Machine-learning estimates, not calculations

* zinc-blende GaAs, Al on Ga's site next to Mo on Ga's site: surrogate HSE06 pair binding energy at total charge -1 0.03 eV
* beta-Ga2O3, nearest-neighbour pair of an empty O lattice site and an extra Ga atom between lattice sites: estimated HSE06 (remark: shallow levels aren't counted) thermodynamic charge transition level (+5/+3) from the valence band 1.47 eV
* rhombohedral LiTaO3, +2 state of mobile interstitial Pt: surrogate HSE06 migration enthalpy 2.02 eV
* alpha-quartz SiO2 (P3221), Re on Si's site next to interstitial H: ML-predicted HSE06 pair binding energy at total charge 0 2.49 eV
* 4H-SiC (P63mc), substitutional Cl on the C site and Ti occupying one Si site side by side: ML-HSE06 binding energy (positive if they attract) (Cl_C(+3) + Ti_Si(0) → Cl_C–Ti_Si(+3)) 0.95 eV
* MgO, S_int, q = -2, rock-salt: surrogate r2SCAN activation energy for migration 1.86 eV
* quartz-type GeO2, Ca at a Ge site paired with a vacant Ge site: estimated HSE06 defect-pair binding energy for Ca_Ge(-2) + v_Ge(-2) → Ca_Ge–v_Ge(-4) -0.58 eV
* diamond cubic Si (Fd-3m), C on Si's site next to Sr on Si's site: surrogate HSE06 (remark: shallow levels aren't counted) ε(+1/0) referenced to the valence band edge 0.26 eV
* wurtzite GaN, Y substituting for Ga with an extra Ga atom between lattice sites as its nearest neighbour: ML-predicted HSE06 (remark: shallow levels aren't counted) +1/-1 transition level relative to the CBM (downward) 0.1 eV
* monoclinic ZrO2 (P21/c), first-neighbour pair formed by Sb substituting for Zr and one Ti atom in place of a host Zr atom: ML-predicted HSE06 binding energy (attraction positive) for Sb_Zr(-1) + Ti_Zr(0) → Sb_Zr–Ti_Zr(-1) 0.18 eV
* hexagonal BN, first-neighbour pair formed by Ti occupying one B site and Y at a site normally held by B: ML-estimated HSE06 binding energy evaluated at mid-gap 0.79 eV
* zinc-blende SiGe, complex of a single Re atom replacing Si and Ga substituting for Si at nearest-neighbour separation, an ordered alloy: ML-estimated HSE06 (remark: shallow levels aren't counted) 0/-1 level, VBM-referenced 0.86 eV
* hexagonal La2O3, Ba on the La site next to Zn at a La site: ML-estimated HSE06 (remark: shallow levels aren't counted) thermodynamic -1/-2 level above the valence band 1.14 eV
* fluorite CaF2, S atom at an interstitial site with charge 0: ML-r2SCAN migration energy 0.62 eV
* rhombohedral LaAlO3, nearest-neighbour pair of F substituting for O and one Fe atom in place of a host La atom: ML-HSE06 neutral complex dissociation energy 3.09 eV
* monoclinic HfO2 (P21/c), complex of a missing Hf atom and a Be interstitial: surrogate HSE06 (remark: shallow levels aren't counted) +2/+1 level, VBM-referenced 0.92 eV